Machine-learning estimates for materials that may not exist (not calculations):

Calculations on the (100) surface of triclinic Ba8BiSc7F40 [P-1] with ML-DFT-r2SCAN yield a VBM depth below vacuum of 7.66 eV. Calculations on the (01-12) surface of Pb2PoTe [R-3m] with ML-r2SCAN+rVV10 yield a VBM depth below vacuum of 4.76 eV. Calculations on the (321) surface of cubic Sr4Be4Si19 [I-43m] with ML-DFT-r2SCAN yield a VBM depth below vacuum of 4.01 eV. Calculations on the (02-21) surface of rhombohedral Au3AsSe4 [R3] with ML-DFT-r2SCAN yield a VBM depth below vacuum of 5.52 eV. Calculations on the (100) surface of monoclinic Mg3Al2As4 [C2/c] with ML-r2SCAN+rVV10 yield a VBM depth below vacuum of 4.46 eV. With ML-DFT-r2SCAN, we obtain for the (105) surface of Li2Ca3Nd2O5S2 [I4/mmm] (remark: 4f levels left out) a VBM depth below vacuum of 4.06 eV. Calculations on the (114) surface of tetragonal CsRbBa2Hf2Ta2O12 [P-4m2] with ML-DFT-r2SCAN yield a VBM depth below vacuum of 5.05 eV. With ML-r2SCAN+rVV10, we obtain for the (101) surface of POBrF2 [Pnma] a VBM depth below vacuum of 7.96 eV.